ML estimates for known or invented materials (not calculations):

Q: What does ML-BEEF-vdW, on RPBE's structures give for the (100) surface of Sc5HfN4 (C2/m)?
A: The BEEF-vdW oxygen adsorption energy E_ads is -3.62 eV.